Estimates, from a fitted model

For each compound: ML-estimated thermal conductivity [W/(cm K)]; ML-estimated formation enthalpy [eV/atom]; ML-estimated mean atomic volume [Å³ per atom]
MgSnP2, 0.078 -0.42 25
Ru2O3, 0.260 -1.0 10.3
RbTaTe3, 0.0056 -0.69 34
Zn(InO2)2, 0.124 -1.9 12.6
Sb2Te2.54Se0.46, 0.0102 -0.15 31
CaRbCl3, 0.0156 -2.6 30
Yb3Bi4.98Ga0.02O12, 0.0186 -2.3 15.4
BeSbS, 0.075 -0.53 19.9